Crystal  Functional  Remark  Ideal work of separation (W_sep) [J/m²]
Fm-3m NaBr(100) on P-4m2 CdZnTe2(001) [zincblende (100)], fit 2  ML-r²SCAN+rVV10  this method failed a lab check  0.32
Ti₃SiC₂(0001)/ZnWO₄(111) junction  ML-r²SCAN+rVV10  this method failed a lab check  3.67